Machine-learning estimates, not calculations

Formula; Functional; Remark; Result
tantalum(110) coating on barium tungstate (001); surrogate r2SCAN+rVV10; this method failed a lab check: a work of adhesion's change between two substrates; interface separation energy 1.68 J m⁻²
FeAl₆(001) (Cmcm)/tungsten carbide (101̄1) (P6̄m2); surrogate r2SCAN+rVV10; -; work of separation per unit area 3.7 J m⁻²
ScPt₃(110) (Pm3̄m)/YAg(110) (Pm3̄m); surrogate r2SCAN+rVV10; -; work of separation per unit area 4.21 J m⁻²
tungsten mononitride (0001) (P6̄m2)/Pd₂B(101) (Pnnm); surrogate r2SCAN+rVV10; -; work of separation per unit area 4.97 J m⁻²
aluminum(100) (Fm3̄m)/iron monoboride (210) (Pnma); surrogate r2SCAN+rVV10; -; work of separation per unit area 2.99 J m⁻²
molybdenum(110) (Im3̄m)/rubidium chloride (100) (Fm3̄m); surrogate r2SCAN+rVV10; this method failed a lab check: work of separation; work of separation per unit area 0.32 J m⁻²
strontium(111) coating on Pd-ended PdCoO₂(0001); surrogate r2SCAN+rVV10; this method has passed no lab check, and failed one on pairs that react; interface separation energy 2.93 J m⁻²
KYS₂(101̄4) (R3̄m)/SiGe(110) (F4̄3m); surrogate r2SCAN+rVV10; -; work of separation per unit area 0.69 J m⁻²
titanium(0001) (P6₃/mmc)/Ca₄Sb₂O(001) (I4/mmm); surrogate r2SCAN+rVV10; this method failed a lab check: work of separation; work of separation per unit area 1.52 J m⁻²
chromium aluminum carbide (0001) (P6₃/mmc)/titanium ditelluride (0001) (P3̄m1); surrogate r2SCAN+rVV10; -; work of separation per unit area 2.08 J m⁻²
Pm-3m YPd3(100) on I-4 Zr3Te(100); surrogate r2SCAN+rVV10; -; work of separation per unit area 3.38 J m⁻²
Fd-3m SrPd2(100) on P63/mmc MoSe2(0001); surrogate r2SCAN+rVV10; this method failed a lab check: work of separation; work of separation per unit area 1.08 J m⁻²
molybdenum(110) (Im3̄m)/silver gallium sulfide (110) (I4̄2d); surrogate r2SCAN+rVV10; this method failed a lab check: work of separation; work of separation per unit area 2.86 J m⁻²
zirconium disulfide (0001) (P3̄m1)/tungsten disulfide (0001) (P6₃/mmc); surrogate r2SCAN+rVV10; -; work of separation per unit area 0.28 J m⁻²
Fm-3m HfN(100) on Pnma TiSi(001); surrogate r2SCAN+rVV10; -; work of separation per unit area 2.46 J m⁻²
palladium diantimonide (100) (Pa3̄)/tungsten mononitride (101̄0) (P6̄m2); surrogate r2SCAN+rVV10; -; work of separation per unit area 0.87 J m⁻²
P63/mmc Zr(10-11) on Fm-3m Au(111); surrogate r2SCAN+rVV10; -; work of separation per unit area 3.75 J m⁻²
tin(101) (I4₁/amd)/TiTc(110) (Pm3̄m); surrogate r2SCAN+rVV10; -; work of separation per unit area 2.96 J m⁻²
Fm-3m LaS(100) on P-6m2 MoP(0001); surrogate r2SCAN+rVV10; -; work of separation per unit area 2.67 J m⁻²
lanthanum phosphide (100) (Fm3̄m)/cadmium selenide (110) (F4̄3m); surrogate r2SCAN+rVV10; -; work of separation per unit area 0.84 J m⁻²
rhodium silicide (111) (P2₁3)/lanthanum(0001) (P6₃/mmc); surrogate r2SCAN+rVV10; -; work of separation per unit area 3.77 J m⁻²
Ta₂Te₃(201̄) (C2/m)/potassium(110) (Im3̄m); surrogate r2SCAN+rVV10; -; work of separation per unit area 0.84 J m⁻²
scandium monosilicide (111) (Cmcm)/copper gallium diselenide (103) (I4̄2d); surrogate r2SCAN+rVV10; this method failed a lab check: work of separation; work of separation per unit area 1.6 J m⁻²
aluminum(111) (Fm3̄m)/Ba₃W₂O₉(011̄2) (R3̄c); surrogate r2SCAN+rVV10; this method failed a lab check: work of separation; work of separation per unit area 0.71 J m⁻²